Estimated by a model fitted to DFT

orthorhombic Ni2Ge(001)/tetragonal Sn(101) stack by surrogate r2SCAN+rVV10 => interfacial work of separation 2.98 J/m2
Al(111)–LiGaO2(100) (β-NaFeO2 structure) interface by surrogate r2SCAN+rVV10 (remark: this method failed a lab check: a work of adhesion's change between two substrates) => interfacial work of separation 1.92 J/m2
orthorhombic IrSi(010)/orthorhombic Ga(111) stack by surrogate r2SCAN+rVV10 => interfacial work of separation 2.56 J/m2
Pm-3m HfRu(110) on P-4m2 HgCdTe2(112) [zincblende (110)] by surrogate r2SCAN+rVV10 (remark: this method failed a lab check: work of separation) => interfacial work of separation 2.08 J/m2
cubic LiGa(110)/orthorhombic Ga(111) stack by surrogate r2SCAN+rVV10 => interfacial work of separation 1.51 J/m2
orthorhombic TiGe2(010)/trigonal Ni2In3(0001) stack by surrogate r2SCAN+rVV10 => interfacial work of separation 1.86 J/m2
cubic NbO(110)/tetragonal TiAlN2(001) [rock salt (100)] stack by surrogate r2SCAN+rVV10 => interfacial work of separation 2.22 J/m2
tetragonal CoPt(001)/orthorhombic K2SO4(001) stack by surrogate r2SCAN+rVV10 (remark: this method failed a lab check: work of separation) => interfacial work of separation 0.16 J/m2